Output of a DFT surrogate for known or invented materials:

Task: estimate the ML-HSE06 hybrid DFT result for the sodium lithium silver fluoride NaLi4Ag3F12 (Im-3).
Answer: estimated VBM–CBM gap 0.0 eV

Task: estimate the ML-HSE06 hybrid DFT result for the Na-Ta-Nb-Zn compound Na3Ta3Nb3Zn (P2_1/c).
Answer: estimated VBM–CBM gap 0.0 eV

Q: What does ML-HSE06 hybrid DFT give for Mn11H9N3O2 (P2_1)?
A: The estimated VBM–CBM gap is 1.7 eV.

Task: estimate the ML-HSE06 hybrid DFT result for S10H10I4 (P21/c).
Answer: estimated VBM–CBM gap 2.4 eV

Task: estimate the ML-HSE06 hybrid DFT result for InMoO2 (P2/c).
Answer: estimated VBM–CBM gap 0.0 eV

Q: What does ML-HSE06 hybrid DFT give for the praseodymium bismuth telluride Pr2BiTe (C2/m) (remark: 4f levels left out)?
A: The estimated VBM–CBM gap is 0.0 eV.

Task: estimate the ML-HSE06 hybrid DFT result for ZnCr2Co4CuPt3 (C2/m).
Answer: estimated VBM–CBM gap 0.0 eV

Q: What does ML-evGW0 give for SrSnSe3 (Pnma)?
A: The estimated VBM–CBM gap is 1.1 eV.

Q: What does ML-HSE06 hybrid DFT give for the strontium manganese oxide Sr12Mn6O23 (P-1)?
A: The estimated VBM–CBM gap is 1.9 eV.

Q: What does ML-HSE06 hybrid DFT give for ScMoO4F (P4/nmm)?
A: The estimated VBM–CBM gap is 4.7 eV.

Task: estimate the ML-HSE06 hybrid DFT result for CsHf2Nb4Ga9O29 (P-3m1).
Answer: estimated VBM–CBM gap 3.5 eV

Task: estimate the ML-HSE06 hybrid DFT result for Ti3O5(SeO3) (P1).
Answer: estimated VBM–CBM gap 4.0 eV

Task: estimate the ML-HSE06 hybrid DFT result for Pb4GaSb3O13 (R3m).
Answer: estimated VBM–CBM gap 2.2 eV

Q: What does ML-HSE06 hybrid DFT give for La2YbNi3Pt3Se4 (P-4m2)?
A: The estimated VBM–CBM gap is 0.0 eV.

Q: What does ML-HSE06 hybrid DFT give for MgZn2TeSe2 (I-4m2)?
A: The estimated VBM–CBM gap is 2.4 eV.

Q: What does ML-HSE06 hybrid DFT give for GaAgPSe3 (Cc)?
A: The estimated VBM–CBM gap is 2.0 eV.

Task: estimate the ML-HSE06 hybrid DFT result for Sn2Cr3GeS8 (R-3m).
Answer: estimated VBM–CBM gap 0.0 eV

Q: What does ML-HSE06 hybrid DFT give for CrIn4Te4Rh3 (I4/mmm)?
A: The estimated VBM–CBM gap is 0.0 eV.

Q: What does ML-HSE06 hybrid DFT give for the strontium calcium mercury phosphide SrCaHgP2 (Cmc2_1)?
A: The estimated VBM–CBM gap is 1.2 eV.

Task: estimate the ML-DD-r2SCANH with spin-orbit coupling result for Ge2SeS3 (I-4).
Answer: estimated VBM–CBM gap 3.6 eV

Q: What does ML-HSE06 hybrid DFT give for the gold indium tantalum selenide Au17InTa18Se36 (Amm2)?
A: The estimated VBM–CBM gap is 0.1 eV.

Task: estimate the ML-PBE0 result for the palladium tantalum oxide PdTa2O6 (P-31m).
Answer: estimated VBM–CBM gap 4.1 eV

Q: What does ML-HSE06 hybrid DFT give for Ca7Mg2Al6Ge6As10 (P21)?
A: The estimated VBM–CBM gap is 1.0 eV.

Task: estimate the ML-HSE06 hybrid DFT result for Lu2HfMgScSe11 (P1).
Answer: estimated VBM–CBM gap 0.2 eV

Q: What does ML-HSE06 hybrid DFT give for RbLiGe10O21 (P2/c)?
A: The estimated VBM–CBM gap is 4.7 eV.

Task: estimate the ML-HSE06 hybrid DFT result for the Cs-Pb-Mg compound CsPbMg (P3m1).
Answer: estimated VBM–CBM gap 0.0 eV

Task: estimate the ML-HSE06 hybrid DFT result for La6SiP2Se3 (C2/m).
Answer: estimated VBM–CBM gap 0.0 eV

Task: estimate the ML-HSE06 hybrid DFT result for FeN5O14 (P1).
Answer: estimated VBM–CBM gap 3.7 eV

Task: estimate the ML-HSE06 hybrid DFT result for Ge4O3Te5 (P2).
Answer: estimated VBM–CBM gap 1.1 eV

Q: What does ML-HSE06 hybrid DFT give for C10H8BI2N2 (P-1)?
A: The estimated VBM–CBM gap is 1.8 eV.

Q: What does ML-HSE06 hybrid DFT give for the protactinium nickel sulfide Pa2NiS6 (C2/c)?
A: The estimated VBM–CBM gap is 1.7 eV.

Task: estimate the ML-HSE06 hybrid DFT result for Li2BaTi2N4 (R-3m).
Answer: estimated VBM–CBM gap 1.6 eV